These calculated values have been blurred a little, so none is exact

crystal  symmetry  case  theory  charge-neutral pair binding energy [eV]
monoclinic HfO2  P21/c  1NN complex of C occupying one O site with a single O vacancy  approximate HSE06  3.5